Learned estimates of DFT results for known or invented materials:

Q: What does ML-HSE06 + SOC give for the interface of InP with In₀.₂₅Al₀.₇₅As₀.₁₈₇₅Sb₀.₈₁₂₅, strained to In₀.₇₅Al₀.₂₅As (001)?
A: The estimated band gap E_g of InP is 1.21 eV.

Q: What does ML-HSE06 + SOC give for the interface of AlAs₁₋ₓSbₓ (x = 0.375) with Al₀.₇₅Ga₀.₂₅As₀.₁₂₅P₀.₈₇₅, strained to AlAs₀.₃₇₅P₀.₆₂₅ (001)?
A: The estimated band gap E_g of AlAs₀.₆₂₅Sb₀.₃₇₅ is 0.96 eV.

Q: What does ML-HSE06 + SOC give for the interface of In₀.₃₇₅Ga₀.₆₂₅As₀.₅₆₂₅Sb₀.₄₃₇₅ with InₓGa₁₋ₓSb (x = 0.875), strained to Al₀.₁₈₇₅Ga₀.₈₁₂₅Sb (001)?
A: The estimated band gap E_g of In₀.₃₇₅Ga₀.₆₂₅As₀.₅₆₂₅Sb₀.₄₃₇₅ is 0.228 eV.

Q: What does ML-HSE06 + SOC give for the interface of Si₀.₇₅Ge₀.₂₁₈₇₅Sn₀.₀₃₁₂₅ with Si₁₋ₓGeₓ (x = 0.25), strained to Si₀.₇₅Ge₀.₂₅ (110)?
A: The estimated band gap E_g of Si₀.₇₅Ge₀.₂₁₈₇₅Sn₀.₀₃₁₂₅ is 0.91 eV.